SrMg2PdZn (space group I4mm); ML-r²SCAN; speed of longitudinal sound waves 4.1 km s⁻¹
Mg4FeSnN (space group Cmcm); ML-r²SCAN; density of states at the Fermi energy 0.25 per eV per atom
Gd3AlZnP4S12 (space group P6_3); ML-r²SCAN; Young's modulus 52 GPa
AuIrSe2 (space group R-3m); ML-r²SCAN+rVV10; maximum phonon gap 21 cm^-1
Ba4Sb12IrRh3 (space group Cmm2); ML-r²SCAN; universal anisotropy 0.13
PdHf2S6 (space group P-1); ML-r²SCAN+rVV10; estimated bandgap volume deformation potential α_V 1.9 eV
AgPu4O12 (space group C2/m); ML-HSE06; electronic polarizability α_e 35 Å³ per formula unit
ErFe2Co3 (space group P6/mmm); ML-r²SCAN; figure of merit ρ_0λ 13 ×10⁻¹⁶ Ω m²